Estimates for ideal, clean interfaces

With ML-r2SCAN+rVV10, we obtain for Fm-3m Ag(110) on P4<sub>2</sub>/mnm V<sub>8</sub>N(110) a work of separation of 3.47 J/m².

Calculations on P-3m1 Rb<sub>2</sub>PtC<sub>2</sub>(10-10) on R-3c CaCO<sub>3</sub>(10-14) with ML-r2SCAN+rVV10 yield a work of separation of 0.28 J/m².

With ML-r2SCAN+rVV10, we obtain for P42/mnm MoO2(100) on Pbca PdS2(001) (remark: this method failed a lab check: work of separation) a work of separation of 0.29 J/m².

With ML-r2SCAN+rVV10, we obtain for C2/m Nb2Se(100) on Pm-3m CsAu(110) (remark: this method failed a lab check: work of separation) a work of separation of 0.85 J/m².

Calculations on Fd-3m YPt<sub>2</sub>(100) on P6<sub>3</sub>mc GaN(10-10) with ML-r2SCAN+rVV10 (remark: this method failed a lab check: work of separation) yield a work of separation of 2.97 J/m².

Calculations on I-42d SiO<sub>2</sub>(001) on P2<sub>1</sub>/m Zn<sub>3</sub>Mo<sub>2</sub>O<sub>9</sub>(101) with ML-r2SCAN+rVV10 yield a work of separation of 1.3 J/m².

Calculations on Pm-3m VIr3(110) on F-43m NiMnSb(100) with ML-r2SCAN+rVV10 yield a work of separation of 4.46 J/m².

With ML-r2SCAN+rVV10, we obtain for P6/mmm SrPd<sub>5</sub>(11-21) on I4/mmm HfH<sub>2</sub>(101) a work of separation of 2.93 J/m².

Calculations on P6/mmm CoSn(10-10) on Im-3m Cr(110) with ML-r2SCAN+rVV10 yield a work of separation of 3.36 J/m².

With ML-r2SCAN+rVV10, we obtain for Pm-3n V<sub>3</sub>Si(111) on P6<sub>3</sub>mc GaN(0001)B (remark: this method failed a lab check: work of separation) a work of separation of 5.22 J/m².

Calculations on Im-3m Mo(100) on Cmce BaB<sub>2</sub>Se<sub>6</sub>(001) with ML-r2SCAN+rVV10 (remark: this method failed a lab check: work of separation) yield a work of separation of 2.85 J/m².

Calculations on Pnma Pt<sub>2</sub>Ge<sub>3</sub>(100) on Fm-3m Al(111) with ML-r2SCAN+rVV10 yield a work of separation of 2.66 J/m².

Calculations on CuZn(110) on top of MgAl<sub>2</sub>O<sub>4</sub>(001) with ML-r2SCAN+rVV10 (remark: this method failed a lab check: a work of adhesion's change between two substrates) yield a work of separation of 0.59 J/m².

Calculations on P-3m1 Ni<sub>2</sub>In<sub>3</sub>(0001) on Fm-3m TiC(100) with ML-r2SCAN+rVV10 yield a work of separation of 1.45 J/m².

With ML-r2SCAN+rVV10, we obtain for I4<sub>1</sub>/amd Sn(110) on Pnma YF<sub>3</sub>(010) (remark: this method failed a lab check: work of separation) a work of separation of 0.28 J/m².

With ML-r2SCAN+rVV10, we obtain for Pm-3m ThRh<sub>3</sub>(100) on P6<sub>3</sub>/mmc Tc(0001) a work of separation of 4.76 J/m².